Learned estimates of DFT results for possibly hypothetical materials (not first-principles results):

When the (010) LiH2I surface [Cmcm] (from the bulk band edges) is calculated with ML-DFT-HSE06, the ionisation energy is 7.28 eV.
We ran ML-r2SCAN+rVV10 with HSE06 band edges on the LiTaO3 (10−10)/Tl (0001) interface and found that its n-SBH is 1.06 eV.
When Ti3Ru3Pt2 [P2/m] is calculated with ML-DFT-r2SCAN, the plasma frequency ωp is 3.54 eV.
When a-Al0.45Si0.36La0.19O0.966N0.476 is calculated with ML-DFT-r2SCAN (remark: a learned potential made the glass), the energy of formation is -2.52 eV/atom.
We ran ML-DFT-r2SCAN on Ag6CdSb [P4/mmm] and found that its shear modulus G is 20.8 GPa.
We ran ML-DFT-r2SCAN on CaMg3ZnGa12Ru3 [Pmma] and found that its predicted band gap is 0.00 eV.
When Ti15Zn5Ge6Ir4Pd3 [I4/mcm] is calculated with ML-DFT-PBEsol, the predicted band gap is 0.00 eV.
We ran ML-r2SCAN+rVV10 on the (111) AgHgCdPt3 surface [C2/m] and found that its surface energy γ is 1.44 J/m2.